Estimates for ideal, clean interfaces

fcc nickel(110)/orthorhombic Hf3AlN(001) by ML-predicted r2SCAN+rVV10 → work of separation per unit area 4.48 J m⁻²
titanium disilicide (010) (Fddd)/hexagonal NdGa2(10-11) by ML-predicted r2SCAN+rVV10 → work of separation per unit area 2.24 J m⁻²
cubic PdCu3(100)/trigonal GST(0001) by ML-predicted r2SCAN+rVV10 (remark: this method failed a lab check: work of separation) → work of separation per unit area 1.33 J m⁻²
tetragonal Zr3Te(101)/half-Heusler LiAlGe(110) by ML-predicted r2SCAN+rVV10 (remark: this method failed a lab check: work of separation) → work of separation per unit area 1.87 J m⁻²
I4/mcm Ir3Si(110) on P63/mmc Os(0001) by ML-predicted r2SCAN+rVV10 → work of separation per unit area 5.68 J m⁻²
orthorhombic Hf3AlN(010)/tetragonal tungsten disilicide (101) by ML-predicted r2SCAN+rVV10 → work of separation per unit area 4.99 J m⁻²
tantalum nitride (10-10) (P-62m)/rhombohedral strontium nitride bromide (0001) by ML-predicted r2SCAN+rVV10 (remark: this method failed a lab check: work of separation) → work of separation per unit area 0.64 J m⁻²
cubic TaIr3(110)/cubic gallium antimonide (110) by ML-predicted r2SCAN+rVV10 (remark: this method failed a lab check: work of separation) → work of separation per unit area 3.13 J m⁻²
rhombohedral RbTbSe2(10-14)/cuprite cuprous oxide (110) by ML-predicted r2SCAN+rVV10 → work of separation per unit area 1.15 J m⁻²
Cmcm CaAg(010) on P63/mmc GaS(0001) by ML-predicted r2SCAN+rVV10 (remark: this method failed a lab check: work of separation) → work of separation per unit area 0.74 J m⁻²
tetragonal lutetium orthovanadate (100)/cubic gallium nitride (110) by ML-predicted r2SCAN+rVV10 → work of separation per unit area 0.72 J m⁻²
titanium aluminide (101) on an orthorhombic perovskite-structured calcium titanate (001) substrate by ML-predicted r2SCAN+rVV10 (remark: this method failed a lab check: a work of adhesion's change between two substrates) → interface separation energy 1.87 J m⁻²
hexagonal hafnium(0001)/rhombohedral PdCoO2(01-15) by ML-predicted r2SCAN+rVV10 → work of separation per unit area 4.98 J m⁻²
delafossite PtCoO2(0001)/cubic potassium zinc fluoride (100) by ML-predicted r2SCAN+rVV10 (remark: this method failed a lab check: work of separation) → work of separation per unit area 1.91 J m⁻²
zinc-blende aluminum antimonide (100)/tetragonal zinc gallium telluride (100) by ML-predicted r2SCAN+rVV10 → work of separation per unit area 0.99 J m⁻²
cubic dysprosium dihydride (111)/hexagonal palladium silicide (10-10) by ML-predicted r2SCAN+rVV10 → work of separation per unit area 2.81 J m⁻²
Fd-3m LaNi2(111) on Pnma SnS(100) by ML-predicted r2SCAN+rVV10 (remark: this method failed a lab check: work of separation) → work of separation per unit area 1.93 J m⁻²
δ-Ni2Si(001)/rhombohedral barium hexafluorostannate (10-10) by ML-predicted r2SCAN+rVV10 (remark: this method failed a lab check: work of separation) → work of separation per unit area 0.46 J m⁻²
monoclinic tantalum trisulfide (10-2)/WC-type zirconium monotelluride (11-20) by ML-predicted r2SCAN+rVV10 → work of separation per unit area 0.8 J m⁻²
B20 PdGa(110)/cubic Mo3Ga(100) by ML-predicted r2SCAN+rVV10 → work of separation per unit area 3.74 J m⁻²
rutile ruthenium dioxide (100)/cubic potassium magnesium fluoride (110) by ML-predicted r2SCAN+rVV10 (remark: this method failed a lab check: work of separation) → work of separation per unit area 1.37 J m⁻²
bcc tantalum(110)/Mn5Si3-type Y5Si3(0001) by ML-predicted r2SCAN+rVV10 → work of separation per unit area 3.21 J m⁻²
monoclinic lutetium tantalate (010)/rhombohedral barium hexafluorogermanate (10-10) by ML-predicted r2SCAN+rVV10 → work of separation per unit area 0.64 J m⁻²
MoSi2-type TaNi2(112)/C15 YRh2(110) by ML-predicted r2SCAN+rVV10 → work of separation per unit area 4.41 J m⁻²
monoclinic CuAl(11-2)/rhombohedral boron subarsenide (10-11) by ML-predicted r2SCAN+rVV10 (remark: this method failed a lab check: work of separation) → work of separation per unit area 2.25 J m⁻²
Cu3Au(111) on a rock salt-structured lithium fluoride (110) substrate by ML-predicted r2SCAN+rVV10 (remark: this method failed a lab check: a work of adhesion's change between two substrates) → interface separation energy 0.54 J m⁻²
tetragonal tungsten disilicide (101)/tetragonal Mo3B2(110) by ML-predicted r2SCAN+rVV10 → work of separation per unit area 5.31 J m⁻²
bcc chromium(100)/cubic LaPb3(110) by ML-predicted r2SCAN+rVV10 → work of separation per unit area 1.75 J m⁻²
hexagonal InGaO3(11-20)/tin selenide (010) (Cmcm) by ML-predicted r2SCAN+rVV10 → work of separation per unit area 0.98 J m⁻²
I4/mmm In(110) on P63/mmc MoSe2(0001) by ML-predicted r2SCAN+rVV10 (remark: this method failed a lab check: work of separation) → work of separation per unit area 0.41 J m⁻²
lithium(110) on a spinel-structured magnesium aluminate (001) substrate by ML-predicted r2SCAN+rVV10 (remark: this method failed a lab check: a work of adhesion's change between two substrates) → interface separation energy 0.93 J m⁻²
I4/mcm Nb5Ge3(211) on Cmcm SrSn(010) by ML-predicted r2SCAN+rVV10 → work of separation per unit area 1.22 J m⁻²